Task: estimate the ML-r2SCAN+rVV10 shifted to the HSE06 gap result for C12H20P2O6 (P-1).
Answer: efficiency of an ideal solar cell 0.5 μm thick by direct absorption 0.0 %

Task: estimate the ML-r2SCAN+rVV10 shifted to the HSE06 gap result for FrTa7NbTl7O24 (P1).
Answer: efficiency of an ideal solar cell 0.5 μm thick by direct absorption 1.8 %

Task: estimate the ML-r2SCAN shifted to the HSE06 gap result for lithium metaplumbate (C2/c).
Answer: efficiency of an ideal solar cell 0.5 μm thick by direct absorption 3.8 %

Task: estimate the ML-r2SCAN shifted to the HSE06 gap result for Cs2KAl3F12 (Pmmm).
Answer: efficiency of an ideal solar cell 0.5 μm thick by direct absorption 0.0 %

Task: estimate the ML-r2SCAN+rVV10 shifted to the HSE06 gap result for Rb2SbCl3F2 (P-1).
Answer: efficiency of an ideal solar cell 0.5 μm thick by direct absorption 0.0 %

Q: What does ML-r2SCAN+rVV10 shifted to the HSE06 gap give for MgNb2F12 (P-1)?
A: The efficiency of an ideal solar cell 0.5 μm thick by direct absorption is 0.0 %.

Q: What does ML-r2SCAN shifted to the HSE06 gap give for CuSiTeF6 (C2/c)?
A: The efficiency of an ideal solar cell 0.5 μm thick by direct absorption is 9.2 %.

Task: estimate the ML-r2SCAN+rVV10 shifted to the HSE06 gap result for C20H10Te2N2 (C2/c).
Answer: efficiency of an ideal solar cell 0.5 μm thick by direct absorption 6.7 %

Q: What does ML-r2SCAN+rVV10 shifted to the HSE06 gap give for Zn6Si6Se5S13 (Pnc2)?
A: The efficiency of an ideal solar cell 0.5 μm thick by direct absorption is 0.9 %.

Task: estimate the ML-r2SCAN+rVV10 shifted to the HSE06 gap result for C12H16ClNO3 (P-1).
Answer: efficiency of an ideal solar cell 0.5 μm thick by direct absorption 0.4 %

Task: estimate the ML-r2SCAN shifted to the HSE06 gap result for RbMgScS3 (Cmcm).
Answer: efficiency of an ideal solar cell 0.5 μm thick by direct absorption 0.9 %

Task: estimate the ML-r2SCAN+rVV10 shifted to the HSE06 gap result for As(SH)S (Pnma).
Answer: efficiency of an ideal solar cell 0.5 μm thick by direct absorption 4.3 %